Calculated results with some random noise added

Crystal	Symmetry	Case	Functional	Remark	Binding energy of the complex for Fermi level at the host's own trapped hole's level (positive if bound) [eV]
monoclinic hafnium oxide	P2₁/c	S on the O site next to Sr on the Hf site (S_O–Sr_Hf)	approximate HSE06	S_O–Sr_Hf(+4) may not be converged; S_O(+8) may not be converged; the host may rearrange around Sr_Hf(+2)	0.02